## strontium lanthanum silicide Sr2La3Si7 in No. 189
ML-r2SCAN meta-GGA results
ε_2 at 2 eV excluding the intraband (Drude) term: 15.8

## Mg-Fe-Al-Sn compound Mg3FeAl9Sn5 in No. 189
ML-r2SCAN meta-GGA results
max. phonon frequency: 342 cm⁻¹